## C₃H₅N₅O(11̄0) surface [P1̄], from the bulk band edges
ML-HSE06 results
ionization potential: 6.93 eV

## Mg₆TcO₈ [I4mm]
ML-r²SCAN results
estimated band gap: 1.96 eV

## ThFeSi₃ [I4mm]
ML-r²SCAN results
shear modulus: 81 GPa

## Sc5Pt6Sn [Immm]
ML-r²SCAN results
formation energy: -1.21 eV/atom

## Cs₂Rb₂SnSe₂O₈ [Pmc2₁]
ML-r²SCAN results
estimated band gap: 3.83 eV

## MgMo₁₆Ru₄₇ [Cm]
ML-r²SCAN results
bulk modulus: 313 GPa

## As₂S₃ (arsenic(III) sulfide) [P2₁/c], fluorine incorporated on the sulfur sublattice
ML-DD-RSH-CAM results
remark: further charges may be stable
transition level above valence band (+1/0): 1.55 eV

## Sc₂OS₂ [P2₁]
ML-DD-r²SCANH with spin-orbit coupling results
estimated band gap: 3.33 eV

## FeTeS [Pmma]
ML-r²SCAN results
shear modulus: 70 GPa

## ordered AlSb₀.₁₂₅As₀.₈₇₅ [F4̄3m], germanium incorporated on the arsenic sublattice
ML-HSE06 results
remark: further charges may be stable
transition level above valence band (0/-1): 0.32 eV

## Au (100) contact to 1L-Bi₂Se₃
ML-r²SCAN+rVV10 results
unrelaxed work of separation: 0.76 J/m²

## Cd₄OSe₃ [P4̄3m]
ML-HSE06 results
formation energy: -0.70 eV/atom